Compound	Symmetry	Theory	Result
monoclinic Ca2 H7 Mg1	C2/m	ML-r2SCAN shifted to the HSE06 gap	Abbe number (ν$_d$) 11.2
orthorhombic C2 O1 Y4	Cmcm	ML-r2SCAN	maximum Drude plasma frequency 2.36 eV